compound; symmetry; functional; remark; result
monolayer MoSe2 on 1T-TaSe2; -; ML-r2SCAN+rVV10 with HSE06 band edges; this method failed a lab check; n-type barrier height 1.13 eV
Cs₂PtC₂(10-10) [P-3m1] on a ScAl₃(100) [Pm-3m] substrate; -; ML-r2SCAN+rVV10; this method failed a lab check; work of separation 0.36 J/m2
La₁₀Mg₇Bi₂₁P; I4/m; ML-r2SCAN+rVV10; -; Drude plasma frequency 3.17 eV
CdZnTe₂(100) [P-4m2] [zincblende (110)] on a LaMg(100) [Pm-3m] substrate; -; ML-r2SCAN+rVV10; this method failed a lab check; work of separation 1.86 J/m2